Machine-learning estimates, not calculations

We ran ML-r2SCAN+rVV10 on P4_2/mnm MnO2(110) on a P6_222 CrSi2(10-10) substrate and found that its ideal work of separation (W_sep) is 2.9 J m⁻².
We ran ML-r2SCAN+rVV10 on Im-3m Nb(111) on a Fm-3m HoN(100) substrate (remark: this method failed a lab check: work of separation) and found that its ideal work of separation (W_sep) is 2.7 J m⁻².
When Fm-3m Pb(100) on Pm-3m LuMg(100) is calculated with ML-r2SCAN+rVV10, the ideal work of separation (W_sep) is 2 J m⁻².
We ran ML-r2SCAN+rVV10 on Pm-3m HoTl(110) on a Pm-3m TbHg(110) substrate and found that its ideal work of separation (W_sep) is 2.4 J m⁻².
We ran ML-r2SCAN+rVV10 on Pm-3m TaIr3(100) on Fm-3m NiSi2(111) and found that its ideal work of separation (W_sep) is 4.6 J m⁻².
We ran ML-r2SCAN+rVV10 on P6_3/mmc Hf(0001) on an I4/mcm W5Si3(110) substrate and found that its ideal work of separation (W_sep) is 4.4 J m⁻².
When Pnma Sr2Sn(101) on C2/c LaNbO4(110) is calculated with ML-r2SCAN+rVV10, the ideal work of separation (W_sep) is 1.5 J m⁻².
When Tl(0001) on Sn-terminated CaSnO3(010) is calculated with ML-r2SCAN+rVV10 (remark: this method failed a lab check: a work of adhesion's change between two substrates), the separation work is 0.9 J m⁻².
We ran ML-r2SCAN+rVV10 on C2/c Ta2O5(100) on a P-3m1 SnS2(0001) substrate and found that its ideal work of separation (W_sep) is 0.2 J m⁻².
We ran ML-r2SCAN+rVV10 on P6_3mc InN(11-20) on a Fm-3m CaSe(100) substrate and found that its ideal work of separation (W_sep) is 1.8 J m⁻².
We ran ML-r2SCAN+rVV10 on Fm-3m Ag(111) on a R-3m Cs2O(0001) substrate (remark: this method failed a lab check: work of separation) and found that its ideal work of separation (W_sep) is 0.5 J m⁻².
When Ru(0001) on LaOCl(001) is calculated with ML-r2SCAN+rVV10 (remark: this method failed a lab check: a work of adhesion's change between two substrates), the separation work is 0.9 J m⁻².
When Na(110) on SrMoO4(001) is calculated with ML-r2SCAN+rVV10 (remark: this method failed a lab check: a work of adhesion's change between two substrates), the separation work is 0.5 J m⁻².
We ran ML-r2SCAN+rVV10 on Fm-3m TiN(100) on a Fm-3m La(110) substrate and found that its ideal work of separation (W_sep) is 1.7 J m⁻².
We ran ML-r2SCAN+rVV10 on C2/m TaSb2(10-1) on a P6_3/mmc Er(0001) substrate and found that its ideal work of separation (W_sep) is 2.4 J m⁻².
When RuAl(110) on Sb2O3(100) is calculated with ML-r2SCAN+rVV10 (remark: this method failed a lab check: a work of adhesion's change between two substrates), the separation work is 0.8 J m⁻².
We ran ML-r2SCAN+rVV10 on Fm-3m Ag(110) on P-6m2 ZrTe(11-20) and found that its ideal work of separation (W_sep) is 1.3 J m⁻².
We ran ML-r2SCAN+rVV10 on Pm-3m CoAl(111) on a P-6m2 NbN(10-10) substrate and found that its ideal work of separation (W_sep) is 3.3 J m⁻².
When Ru(0001) on Mo-terminated Mo3Si(110) is calculated with ML-r2SCAN+rVV10 (remark: this method has passed no lab check, and failed one on pairs that react), the separation work is 5.2 J m⁻².
When Cu(111) on BaSO4(100) is calculated with ML-r2SCAN+rVV10 (remark: this method failed a lab check: a work of adhesion's change between two substrates), the separation work is 0.5 J m⁻².
We ran ML-r2SCAN+rVV10 on Pnma Na2S5(110) on a Pnma LaScO3(001) substrate and found that its ideal work of separation (W_sep) is 0.7 J m⁻².
We ran ML-r2SCAN+rVV10 on Ibam V6Si5(010) on a C2/m Ni3Sn4(20-1) substrate and found that its ideal work of separation (W_sep) is 2.9 J m⁻².
When P63/mmc Ti2AlC(0001) on P63/mmc Hf(0001) is calculated with ML-r2SCAN+rVV10, the ideal work of separation (W_sep) is 4.4 J m⁻².
When F-43m NiMnSb(110) on an I4/mmm Bi2O2Se(103) substrate is calculated with ML-r2SCAN+rVV10 (remark: this method failed a lab check: work of separation), the ideal work of separation (W_sep) is 1.3 J m⁻².